Calculated results with some random noise added

alpha-quartz silica, Zr substitutional on Si neighboring the Li interstitial (Zr_Si–Liᵢ) / approximate HSE06 / (+1/0) charge transition level below the CBM: 1.69 eV
zinc-blende SiGe, B substitutional on Ge neighboring a B substitutional on Ge (B_Ge–B_Ge), ordered arrangement of the alloy atoms / approximate HSE06 / binding energy Eb for Fermi level at the conduction band minimum (energy cost of separating the pair): -0.05 eV
Cu2O in Pn-3m, Zn on Cu's site next to Zn on Cu's site / approximate HSE06 / binding energy Eb for Zn_Cu× + Zn_Cu× → (Zn_Cu–Zn_Cu)× (energy cost of separating the pair): 1.11 eV
α-quartz germanium dioxide, N substitutional on O neighboring a Si substitutional on Ge (N_O–Si_Ge) / approximate HSE06 / (0/-1) charge transition level above the VBM: 3.6 eV